Estimated by a model fitted to DFT

{"compound": "F-43m SiC(111)A on Pnnm RuAs2(001)", "method": "estimated r²SCAN+rVV10", "work per unit area to separate the interface into two free surfaces [J/m²]": 3.23}
{"compound": "Pm-3m ScPt3(100) on Cmcm CrB(111)", "method": "estimated r²SCAN+rVV10", "work per unit area to separate the interface into two free surfaces [J/m²]": 4.12}
{"compound": "film of hexagonal Nb2GaC(0001) on rhombohedral B13C2(01-12)", "method": "estimated r²SCAN+rVV10", "work per unit area to separate the interface into two free surfaces [J/m²]": 4.83}
{"compound": "film of cubic LaPt2(111) on cubic Cu3Au(111)", "method": "estimated r²SCAN+rVV10", "work per unit area to separate the interface into two free surfaces [J/m²]": 2.97}
{"compound": "film of tetragonal Mo5Si3(110) on fcc Cu(100)", "method": "estimated r²SCAN+rVV10", "work per unit area to separate the interface into two free surfaces [J/m²]": 3.66}
{"compound": "film of tetragonal CoSn2(101) on trigonal AgScSe2(10-10)", "method": "estimated r²SCAN+rVV10", "remark": "this method failed a lab check: work of separation", "work per unit area to separate the interface into two free surfaces [J/m²]": 0.78}
{"compound": "film of tetragonal CoPt(101) on hexagonal HfB2(0001)", "method": "estimated r²SCAN+rVV10", "work per unit area to separate the interface into two free surfaces [J/m²]": 5.26}
{"compound": "film of tetragonal Pt3Ge(101) on fcc Pd(100)", "method": "estimated r²SCAN+rVV10", "work per unit area to separate the interface into two free surfaces [J/m²]": 3.47}
{"compound": "P-6m2 WC(10-10) on Pm-3m TiIr3(100)", "method": "estimated r²SCAN+rVV10", "work per unit area to separate the interface into two free surfaces [J/m²]": 5.67}
{"compound": "film of rhombohedral SmSI(0001) on trigonal Sm2O2S(0001)", "method": "estimated r²SCAN+rVV10", "work per unit area to separate the interface into two free surfaces [J/m²]": 0.34}
{"compound": "film of tetragonal MoSi2(001) on hexagonal Hf(10-11)", "method": "estimated r²SCAN+rVV10", "work per unit area to separate the interface into two free surfaces [J/m²]": 4.19}
{"compound": "film of B2 TiRe(100) on C15 LuIr2(110)", "method": "estimated r²SCAN+rVV10", "work per unit area to separate the interface into two free surfaces [J/m²]": 5.53}
{"compound": "film of fcc Pd(111) on rhombohedral ZnPdF6(01-12)", "method": "estimated r²SCAN+rVV10", "remark": "this method failed a lab check: work of separation", "work per unit area to separate the interface into two free surfaces [J/m²]": 1.2}
{"compound": "film of cubic KTaO3(100) on cubic TlBr(100)", "method": "estimated r²SCAN+rVV10", "work per unit area to separate the interface into two free surfaces [J/m²]": 0.6}
{"compound": "C2/m TaAs2(10-1) on Pmmn TaNi3(100)", "method": "estimated r²SCAN+rVV10", "work per unit area to separate the interface into two free surfaces [J/m²]": 2.77}
{"compound": "P42/mnm MnO2(100) on P-421m BaSe3(100)", "method": "estimated r²SCAN+rVV10", "work per unit area to separate the interface into two free surfaces [J/m²]": 0.8}
{"compound": "film of cubic TiCoSb(110) on hexagonal SrCuAs(10-10)", "method": "estimated r²SCAN+rVV10", "work per unit area to separate the interface into two free surfaces [J/m²]": 1.46}
{"compound": "film of cubic ZrRh3(100) on cubic CoSi2(111)", "method": "estimated r²SCAN+rVV10", "work per unit area to separate the interface into two free surfaces [J/m²]": 4.53}
{"compound": "film of orthorhombic Zr3AlN(001) on cubic LaNi2(111)", "method": "estimated r²SCAN+rVV10", "work per unit area to separate the interface into two free surfaces [J/m²]": 2.4}
{"compound": "film of α-MoB(001) on hexagonal MnAs(10-10)", "method": "estimated r²SCAN+rVV10", "work per unit area to separate the interface into two free surfaces [J/m²]": 2.3}
{"compound": "film of hexagonal MnAs(10-10) on rhombohedral NaInSe2(10-14)", "method": "estimated r²SCAN+rVV10", "remark": "this method failed a lab check: work of separation", "work per unit area to separate the interface into two free surfaces [J/m²]": 0.44}
{"compound": "film of cubic TbHg(110) on bcc Ta(110)", "method": "estimated r²SCAN+rVV10", "work per unit area to separate the interface into two free surfaces [J/m²]": 3.03}
{"compound": "P-3m1 Sb2Te(0001) on Im-3m Mo(111)", "method": "estimated r²SCAN+rVV10", "work per unit area to separate the interface into two free surfaces [J/m²]": 2.91}
{"compound": "film of hexagonal ZnS(10-10) on tetragonal ZrO2(101)", "method": "estimated r²SCAN+rVV10", "work per unit area to separate the interface into two free surfaces [J/m²]": 1}